Machine-learning estimates, not calculations

Formula	Method	Remark	Result
NbSe2 (0001) [P6_3/mmc] grown on LaP (100) [Fm-3m]	surrogate r2SCAN+rVV10	this method failed a lab check: work of separation	work per unit area to separate the interface into two free surfaces 0.89 J m⁻²
P42/nmc HfO2(101) on P-62m CaAgAs(10-10)	surrogate r2SCAN+rVV10	-	work per unit area to separate the interface into two free surfaces 1.27 J m⁻²
W (100) [Im-3m] grown on Ta2C (0001) [P-3m1]	surrogate r2SCAN+rVV10	-	work per unit area to separate the interface into two free surfaces 5.73 J m⁻²
TiAl (101)–NaF (001) interface	surrogate r2SCAN+rVV10	this method failed a lab check: a work of adhesion's change between two substrates	reversible work per unit area to separate the interface into two free surfaces 0.47 J m⁻²
I4/mmm In(001) on P4/nmm ZrSiS(001)	surrogate r2SCAN+rVV10	-	work per unit area to separate the interface into two free surfaces 0.52 J m⁻²
ThRh3 (100) [Pm-3m] grown on ZnGa2Te4 (100) [I-4]	surrogate r2SCAN+rVV10	this method failed a lab check: work of separation	work per unit area to separate the interface into two free surfaces 2.75 J m⁻²
InSb (110) [F-43m] grown on OsSi (110) [P2_13]	surrogate r2SCAN+rVV10	-	work per unit area to separate the interface into two free surfaces 1.96 J m⁻²
Tc (10-10) [P6_3/mmc] grown on CoPt (100) [P4/mmm]	surrogate r2SCAN+rVV10	-	work per unit area to separate the interface into two free surfaces 4.94 J m⁻²
MoTe2 (001) [P2_1/m] grown on ZrIr3 (110) [Pm-3m]	surrogate r2SCAN+rVV10	-	work per unit area to separate the interface into two free surfaces 2.05 J m⁻²
Sb (0001) [R-3m] grown on WSe2 (0001) [P6_3/mmc]	surrogate r2SCAN+rVV10	this method failed a lab check: work of separation	work per unit area to separate the interface into two free surfaces 0.28 J m⁻²
P-3m1 NiTe2(0001) on P-3m1 Ag2BaS2(0001)	surrogate r2SCAN+rVV10	this method failed a lab check: work of separation	work per unit area to separate the interface into two free surfaces 0.62 J m⁻²
RuB2 (001) [Pmmn] grown on Tm2O2S (01-11) [P-3m1]	surrogate r2SCAN+rVV10	this method failed a lab check: work of separation	work per unit area to separate the interface into two free surfaces 1.71 J m⁻²
YbIn (111) [Pm-3m] grown on K2O (110) [Fm-3m]	surrogate r2SCAN+rVV10	this method failed a lab check: work of separation	work per unit area to separate the interface into two free surfaces 1.28 J m⁻²
HfTe5 (010) [Cmcm] grown on Pt (110) [Fm-3m]	surrogate r2SCAN+rVV10	-	work per unit area to separate the interface into two free surfaces 1.83 J m⁻²
RuO2 (100) [P4_2/mnm] grown on CaO2 (001) [I4/mmm]	surrogate r2SCAN+rVV10	this method failed a lab check: work of separation	work per unit area to separate the interface into two free surfaces 0.66 J m⁻²
Pb (001)–LiYF4 (112) interface	surrogate r2SCAN+rVV10	this method failed a lab check: a work of adhesion's change between two substrates	reversible work per unit area to separate the interface into two free surfaces 0.25 J m⁻²
LaZn (110) [Pm-3m] grown on ThNi2 (10-10) [P6/mmm]	surrogate r2SCAN+rVV10	-	work per unit area to separate the interface into two free surfaces 3.24 J m⁻²
Re (0001)–LaAlO3 (10−14) interface	surrogate r2SCAN+rVV10	this method failed a lab check: a work of adhesion's change between two substrates	reversible work per unit area to separate the interface into two free surfaces 1.5 J m⁻²
TmTl (111) [Pm-3m] grown on BeO (10-10) [P6_3mc]	surrogate r2SCAN+rVV10	this method failed a lab check: work of separation	work per unit area to separate the interface into two free surfaces 1.48 J m⁻²
ZrS (001) [P4/nmm] grown on HfB12 (100) [Fm-3m]	surrogate r2SCAN+rVV10	-	work per unit area to separate the interface into two free surfaces 2.22 J m⁻²
Fe3Si (111) [Fm-3m] grown on PdCu3 (111) [Pm-3m]	surrogate r2SCAN+rVV10	-	work per unit area to separate the interface into two free surfaces 3.23 J m⁻²
Cu3Au(111) on YSi(010) (CrB structure)	surrogate r2SCAN+rVV10	this method has passed no lab check, and failed one on pairs that react	reversible work per unit area to separate the interface into two free surfaces 2.64 J m⁻²
Pmmn TaNi3(010) on F-43m AlAs(110)	surrogate r2SCAN+rVV10	this method failed a lab check: work of separation	work per unit area to separate the interface into two free surfaces 2.98 J m⁻²
GdNbO4 (010) [C2/c] grown on YNbO4 (010) [C2/c]	surrogate r2SCAN+rVV10	-	work per unit area to separate the interface into two free surfaces 1.95 J m⁻²
Ag2O3 (110) [Fdd2] grown on Sb2TeSe2 (0001) [R3m]	surrogate r2SCAN+rVV10	-	work per unit area to separate the interface into two free surfaces 1.42 J m⁻²
TlSbTe2 (0001) [R-3m] grown on Si3N4 (10-10) [P6_3/m]	surrogate r2SCAN+rVV10	-	work per unit area to separate the interface into two free surfaces 0.56 J m⁻²
Cu2GeTe3 (101) [Imm2] grown on Ti2GaC (0001) [P6_3/mmc]	surrogate r2SCAN+rVV10	-	work per unit area to separate the interface into two free surfaces 3.11 J m⁻²
PdS2 (001) [Pbca] grown on NaErS2 (10-14) [R-3m]	surrogate r2SCAN+rVV10	-	work per unit area to separate the interface into two free surfaces 0.48 J m⁻²
Mo2C (010) [Pbcn] grown on RhSi (110) [P2_13]	surrogate r2SCAN+rVV10	-	work per unit area to separate the interface into two free surfaces 3.78 J m⁻²
Y2Ge2O7 (001) [P4_32_12] grown on ScAlN2 (010) [Pmc2_1] [wurtzite (10-10)]	surrogate r2SCAN+rVV10	-	work per unit area to separate the interface into two free surfaces 1.99 J m⁻²
Ir (001)–CoSi (001) interface	surrogate r2SCAN+rVV10	this method has passed no lab check, and failed one on pairs that react	reversible work per unit area to separate the interface into two free surfaces 4.66 J m⁻²
Mo2N (001) [I4_1/amd] grown on Ti8C5 (01-12) [R-3m]	surrogate r2SCAN+rVV10	-	work per unit area to separate the interface into two free surfaces 5.05 J m⁻²